{"formula": "(10-1) monoclinic YOsO4 surface", "sg": "P21/c", "case": "from the bulk band edges", "xc": "ML-HSE06", "ionization potential [eV]": 6.62}
{"formula": "(114) tetragonal YSbO4 surface", "sg": "I41/a", "case": "from the bulk band edges", "xc": "ML-HSE06", "ionization potential [eV]": 8.44}
{"formula": "Cd(H2PO4)2·H2O", "sg": "P-1", "case": "(001) surface, from the bulk band edges", "xc": "ML-HSE06", "ionization potential [eV]": 8.87}
{"formula": "CsBF", "sg": "I4/mmm", "case": "(001) surface, from the bulk band edges", "xc": "ML-HSE06", "ionization potential [eV]": 2.46}
{"formula": "SrGe2S5", "sg": "C2/c", "case": "(110) surface, from the bulk band edges", "xc": "ML-HSE06", "ionization potential [eV]": 6.94}
{"formula": "(11-23) rhombohedral Ca2NiIrO6 surface", "sg": "R-3", "case": "from the bulk band edges", "xc": "ML-HSE06", "ionization potential [eV]": 6.70}
{"formula": "(110) orthorhombic AcGaOSe2 surface", "sg": "Pca21", "case": "from the bulk band edges", "xc": "ML-r2SCAN", "ionization potential [eV]": 5.59}
{"formula": "(101) monoclinic CaBi2Se4 surface", "sg": "Pm", "case": "from the bulk band edges", "xc": "ML-r2SCAN", "ionization potential [eV]": 5.41}